{"formula": "a-Sc-Ti-Zn-O (cation ratio Sc:Ti:Zn = 39:36:25)", "xc": "ML-r2SCAN+rVV10", "remark": "a learned potential made the glass", "avg. CN of cations": 5.49}